Machine-learning estimates, not calculations

- spinel ZnCr2O4(111) covered by trigonal TiSe2(0001): ML-r²SCAN+rVV10 (remark: this method failed a lab check: work of separation) work of separation 0.38 J/m²
- half-Heusler HoAuSn(110) covered by monoclinic Y2Si2O7(110): ML-r²SCAN+rVV10 work of separation 1.26 J/m²
- orthorhombic BaCO3(100) covered by tetragonal Zr2Ni(110): ML-r²SCAN+rVV10 (remark: this method failed a lab check: work of separation) work of separation 1.26 J/m²
- hexagonal AlN(10-10) covered by tetragonal Sr2TiO4(001): ML-r²SCAN+rVV10 work of separation 1.39 J/m²
- hexagonal SrAgP(10-10) covered by tetragonal CoSn2(101): ML-r²SCAN+rVV10 (remark: this method failed a lab check: work of separation) work of separation 0.92 J/m²
- P213 PtAl(110) on Pca21 ZrO2(100): ML-r²SCAN+rVV10 (remark: this method failed a lab check: work of separation) work of separation 1.6 J/m²
- monoclinic Al2O3(100) covered by zinc-blende BeTe(100): ML-r²SCAN+rVV10 work of separation 0.91 J/m²
- fcc Ag(111) covered by orthorhombic IrSi(101): ML-r²SCAN+rVV10 work of separation 2.41 J/m²